ML-r2SCAN+U gives FeCoNd2O6 [R3, rhombohedral] an average electron effective mass of 3 m_0.

ML-r2SCAN+U gives CaMo(TaO4)2 [C2/m] an average electron effective mass of 1.9 m_0.